- La3Ga14Si3C20 in Pm: ML-DFT (r2SCAN) daylight through a 10 nm film 49.8 %
- Mg2CrSbO6 in P21/m: ML-r2SCAN+U mean sound speed 5.01 km/s
- Mg2IrBi2O8 in P-1: ML-r2SCAN+U log moment slope with log volume 0.30
- BeFeGa2 in I4mm: ML-DFT (r2SCAN) universal anisotropy index 0.40
- PtMg4Ge5 in P-1: ML-DFT (r2SCAN) volume 19.0 Å³ per atom
- monoclinic Li2CdGeSe2S2 in C2: ML-DFT (r2SCAN) isochoric specific heat at 298 K 0.429 J/(g K)
- tetragonal BaBe2Se3 in P4_12_12: ML-DFT (r2SCAN) hole mass (in the ab plane) 0.79 m_e
- rhombohedral Ba2Hf7O16 in R-3, at 300 K: ML-DFT (r2SCAN) frequency below which heat is carried (90%) 160 cm-1
- monoclinic Ni3Cr4O9 in C2/c: ML-DFT (r2SCAN) electron mass (along c) 6.4 m_e
- orthorhombic Zr6InSi3Ir3Pb2 in Cmm2: ML-DFT (r2SCAN) resistivity times mean free path along best axis 20.5 ×10⁻¹⁶ Ω m²
- ZrFe2Os2 in I4/mmm: ML-DFT (r2SCAN) spin polarisation at Fermi level -7 %
- triclinic In6H8RbN4O3 in P-1: ML-r2SCAN+rVV10 hole density of states mass 4.0 m_e
- hexagonal CaMg2PtRh4 in P6_3/mmc: ML-DFT (r2SCAN) reflectance (633 nm) 64.0 %
- orthorhombic HgCaCuF6 in Imma: ML-r2SCAN+U predicted least direct gap 2.29 eV
- (10-1) monoclinic Ac2V3O9 surface in P2_1, from the bulk band edges: ML-DFT (r2SCAN) electron affinity 3.76 eV
- AlxGa1−xAs (x = 0.375)/InxGa1−xP (x = 0.125) heterojunction on GaAs(001): ML-HSE06+SOC predicted second layer's gap 1.76 eV
- InP/In0.3125Al0.5Ga0.1875As heterojunction on InP(001): ML-HSE06+SOC predicted first layer's gap 1.38 eV
- rhombohedral Mg3NiSi2O8 in R-3m: ML-r2SCAN+U and HSE06 reflectance below the gap 0.072
- amorphous 62.6Ga2O3-37.4SiO2 (mol%): ML-r2SCAN+rVV10 (remark: a learned potential made the glass) mean coordination of the cations 4.42
- RbNdTe3W2O17 in P-1, at 300 K: ML-DFT (r2SCAN) tunnelling percent of conductivity 14.2
- Ga3FeF12 in P1: ML-r2SCAN+U predicted least direct gap 3.88 eV
- orthorhombic Sc4Mo3Rh in Pmmm: ML-DFT (r2SCAN) elastic constant (C12) 97 GPa
- tetragonal TbPd2Ge2 in I4/mmm: ML-DFT (r2SCAN) elastic constant (C13) 111 GPa
- monoclinic Ba2SrGaSiS6 in P2_1: ML-r2SCAN+rVV10 magnetic moment 0.000 μB per atom